Estimates, from a fitted model

For each compound: ML-estimated E_g [eV]; ML-estimated heat conductivity [W/mK]; ML-estimated volume per atom [Å³/atom]; ML-estimated shear modulus [GPa]; ML-estimated enthalpy of formation [eV/atom]
Ba<sub>2</sub>InTe<sub>5</sub>Bi = 1.2 0.47 36.3 16.3 -1.07
cerium potassium cesium selenide CeK<sub>0.95</sub>Cs<sub>0.05</sub>Se<sub>4</sub> = 1.5 1.0 29.1 15.5 -1.39
calcium tantalum niobium oxide Ca<sub>5</sub>Ta<sub>2</sub>Nb<sub>2</sub>O<sub>15</sub> = 4.0 1.5 12.56 76 -3.27
AgAlSiSe4 = 2.9 0.71 24.0 19.8 -0.68
GaHg3S2F5 = 3.2 0.79 17.56 18.5 -1.60
Ca<sub>2</sub>Cd(BO<sub>3</sub>)<sub>2</sub> = 5.0 2.9 11.77 41.7 -2.80
LiCe(ClO<sub>3</sub>)<sub>4</sub> = 4.2 1.8 14.54 11.7 -0.74
magnesium iron sulfide MgFe<sub>2</sub>S<sub>4</sub> = 0.8 3.8 19.15 24.6 -0.83
Gd<sub>6</sub>Cs<sub>3</sub>Sb<sub>5</sub>W<sub>3</sub>O<sub>24</sub> = 2.9 1.1 16.47 35.4 -2.58
strontium magnesium bismuth fluoride SrMgBiF = 1.0 2.2 24.5 26.5 -1.97
CaNaAs<sub>3</sub>O<sub>9</sub> = 4.9 2.5 13.36 32.5 -1.92
rubidium silver bismuth sulfide RbAgBi<sub>2</sub>S<sub>4</sub> = 1.1 0.55 26.4 19.5 -0.53
AlAs<sub>0.991</sub>N<sub>0.009</sub> = 2.1 46 22.5 42.7 -0.58
copper gadolinium oxide CuGdO<sub>2</sub> (space group R-3m, rhombohedral) = 3.6 5.1 16.07 34.3 -2.56
Cs0.03K0.97Ti2F7 = 6.2 2.2 13.45 31.7 -3.59
Y<sub>4</sub>Ti(TeO)<sub>4</sub> = 0.22 1.8 21.5 27.5 -2.64
NaLi3B4O8 = 6.5 2.5 9.53 32.5 -2.61
Nb<sub>2</sub>GaCuGeS<sub>12</sub> = 1.6 1.9 22.8 18.1 -0.66
KAl<sub>0.2</sub>Zn<sub>2</sub>Ga<sub>0.8</sub>O<sub>4</sub> = 3.7 3.8 13.60 36.9 -2.05
KGaSiS<sub>4</sub> = 3.9 1.5 24.7 13.4 -1.13
LiDyS<sub>2</sub>O<sub>8</sub> = 7.6 2.6 12.20 31.5 -2.34
NaNbS3 = 1.4 1.4 21.1 18.2 -1.14
Al2NdClO4 = 6.1 4.1 13.71 57 -3.39
lithium aluminum gallium oxide LiAl<sub>0.05</sub>Ga<sub>0.95</sub>O<sub>2</sub> = 5.6 11 10.81 49.5 -2.38